formula & symmetry & method & elastic constant C$_{33}$ [GPa] \\
\hline
LuNiSi$_2$ & Cmcm & ML-r²SCAN & 233 \\
CaLa$_3$Te$_4$Pd$_3$Pt & Cmcm & ML-r2SCAN+rVV10 & 105 \\
ThRhSi3 & I4mm & ML-r²SCAN & 234 \\
AlTa$_6$C$_3$Se$_6$ & C2/m & ML-r²SCAN & 144 \\
RbLuZnWO$_6$ & P2$_1$ & ML-r²SCAN & 123 \\
Hf2Pd2In & P4/mbm & ML-r²SCAN & 196 \\
Au$_{13}$Ni$_2$ & P-1 & ML-r²SCAN & 179 \\
BiScSe$_2$ & R-3m & ML-r2SCAN+rVV10 & 138 \\
BaHg$_3$Po$_4$ & I-42m & ML-r2SCAN+rVV10 & 42 \\
Pt$_5$In$_3$ & Pbam & ML-r²SCAN & 250 \\
TiPdAu$_6$ & C2/m & ML-r²SCAN & 209 \\
Sc5Ga5Al2 & C2/m & ML-r²SCAN & 158 \\
Ti$_5$Mn$_4$Rh & P4/mmm & ML-r²SCAN & 230 \\
MgIr3B & P-62m & ML-r²SCAN & 460 \\
La$_6$MgGaSi$_3$ & P-43m & ML-r²SCAN & 81 \\
Zr$_2$Al$_3$CrGa$_2$Co & Amm2 & ML-r²SCAN & 218 \\
Ti$_4$NbAu$_3$ & P4/mmm & ML-r²SCAN & 182 \\
BiCu$_3$S$_4$ & Pmn2$_1$ & ML-r²SCAN & 106 \\
CaPb$_3$Zr$_4$O$_{12}$ & P1 & ML-r²SCAN & 206 \\
MgFeSnBr$_6$ & C2 & ML-r2SCAN+U & 38 \\
NiCu$_8$ & I4/mmm & ML-r²SCAN & 211 \\
Er$_2$Zn$_3$Ga$_4$Al & P-4m2 & ML-r²SCAN & 152 \\
LaPd3Ge & I4mm & ML-r²SCAN & 160 \\
Ag$_3$MnSc$_3$S$_8$ & R-3m & ML-r2SCAN+rVV10 & 96 \\